{"compound": "Cu9Mg4Nb4Pd36Pt5", "space_group": "Pmm2, #25", "method": "ML-r²SCAN", "minimum plasma energy ħω_p [eV]": 2.1}